All results below come from a machine-learned surrogate that estimates what the named method would give; none is a calculation or measurement. Some random noise has been added.

Entry for a B substitutional complexed with a La substitutional (B_Si–La_Si) in diamond cubic Si (Fd-3m): ML-estimated HSE06 binding energy (positive if they attract) (between neutral defects) = 0.8 eV.
Next is B-terminated YB$_2$(0001) coated with NiAl(110), with 4.3 atoms/nm² of carbon at the boundary (remark: not checked against measurements), where ML-estimated r2SCAN puts the relaxed film-substrate work of separation at about 2.7 J/m².
Applied to the complex formed by a substitutional vanadium impurity at the beryllium site and interstitial tantalum in bromellite (beryllia), ML-estimated HSE06 gives the association energy for neutral defects (positive = bound) as about 0.8 eV.
With ML-estimated r2SCAN, the segregation energy (final minus initial energy as the dopant leaves the semiconductor interior for the best interface site) for the AuCu/Ge(001) interface with an extra silver atom between lattice sites (remark: an idealized interface) is -1.7 eV.
The ML-estimated HSE06 functional places the binding energy (positive if they attract) (between neutral defects) for Br on F's site next to interstitial Ta in CaF2 (Fm-3m) at about -0.5 eV.
Within the ML-estimated r2SCAN approximation, the relaxed interfacial work of separation for the Sc(0001)/bixbyite-type In$_2$O$_3$(110) stack with sulfur at an areal density of 4.1 nm^-2 between the layers (remark: not checked against measurements) takes the value 5.0 J/m².
For the Pd(001)/baddeleyite-type HfO$_2$(111) interface after the addition of a sheet density of 1.0e15 phosphorus atoms per cm² (remark: this method failed a lab check: a work of adhesion's change between two substrates), the interfacial work of separation expected from ML-estimated r2SCAN+rVV10 is 0.7 J/m².
With ML-estimated r2SCAN, the relaxed work of adhesion for the In(101)/Al-terminated LiAlO$_2$(101) boundary decorated with silicon at a coverage of 1/3 ML (remark: not checked against measurements) is 0.7 J/m².
When a substitutional beryllium atom sitting between the Ni$_2$Ga$_3$ film and the Si(001) surface (remark: an idealized interface) is treated with ML-estimated r2SCAN, the segregation energy per dopant atom is -1.9 eV.
Note on indium occupying one Si site at the interface of PdH on Si(111) (remark: an idealized interface): segregation energy per dopant atom with ML-estimated r2SCAN is about -1.5 eV.
The short answer is that the ML-estimated HSE06 binding energy (positive if they attract) (between neutral defects) for nitrogen replacing oxygen adjacent to an interstitial vanadium atom in InGaZnO4 (P2/m, No. 10, an ordered alloy) is 3.6 eV.
The ML-estimated HSE06 prediction for the overall cluster binding energy (all species neutral, positive when more stable than the fully separated parts) of the vacancy-centred CN2V cluster in diamond cubic Si (Fd-3m) is about 5.53 eV.
We consider a strontium substitutional paired with an iron substitutional (Sr_Ge–Fe_Ge) in α-Ge, for which the ML-estimated HSE06 binding energy (positive if they attract) (between neutral defects) is about 1.4 eV.
With exchange and correlation described by ML-estimated r2SCAN+rVV10, the film-substrate work of separation (including relaxation, with the impurity remaining on the surface where it is more stable) for Nb(110) on SnO$_2$(100) with 5.5e14 phosphorus atoms per square centimetre between them (remark: this method failed a lab check: a work of adhesion's change between two substrates) is about 2.2 J/m².
Q: What is the ML-estimated r2SCAN impurity-modified work of separation for the Au(111)/LiTaO$_3$(10$\bar{1}$0) stack with sulfur at a coverage of 0.80 ML between the layers (remark: not checked against measurements)? A: 0.1 J/m².
ML-estimated HSE06 predicts the complex binding energy (isolated defects minus complex) for neutral pair from neutral constituents for substitutional calcium adjacent to tantalum at an interstitial site in Ge to be 2.28 eV.
Q: What is the ML-estimated HSE06 pair binding energy for neutral pair from neutral constituents (> 0 is attractive) for a pair made of a substitutional La dopant and interstitial F in Si? A: 2.4 eV.
